Estimates for ideal, clean interfaces

GeAsSe (001)/RbBr (100) stack by ML-estimated r2SCAN+rVV10 => work of separation 0.2 J/m²